Estimated by a model fitted to DFT

When interstitial Hf next to interstitial O in HfO2 (Pca21) is calculated with ML-estimated HSE06, the binding energy (positive if they attract) (Hf_i(+4) + O_i(0) → Hf_i–O_i(+4)) is 0.32 eV. When P at an Al site beside a P_Al substitution in θ-Al2O3 is calculated with ML-HSE06, the binding energy with pair and constituents neutral is 0.97 eV. We ran ML-HSE06 on substitutional F on the Si sublattice next to Se in place of one Si atom in 4H-SiC and found that its binding energy associated with F_Si(-2) + Se_Si(0) → F_Si–Se_Si(-2) is 2.11 eV.